trigonal Sm<sub>2</sub>O<sub>2</sub>Se(01-11) deposited on cubic Si(100); ML-r2SCAN+rVV10 with HSE06 band edges (remark: 4f levels left out); valence-band edge of Sm<sub>2</sub>O<sub>2</sub>Se above that of Si -1.5 eV
cubic CuCl(110) deposited on cubic GaAs(100), coincidence cell 2; ML-r2SCAN+rVV10 with HSE06 band edges; valence-band edge of CuCl above that of GaAs -0.6 eV
tetragonal InGaP<sub>2</sub>(100) [zincblende (110)] deposited on tetragonal CaO<sub>2</sub>(001); ML-r2SCAN+rVV10 with HSE06 band edges; valence-band edge of InGaP<sub>2</sub> above that of CaO<sub>2</sub> 1.5 eV
perovskite CaSnO<sub>3</sub>(100) deposited on chalcopyrite CuInTe<sub>2</sub>(110); ML-r2SCAN+rVV10 with HSE06 band edges; valence-band edge of CaSnO<sub>3</sub> above that of CuInTe<sub>2</sub> -3.2 eV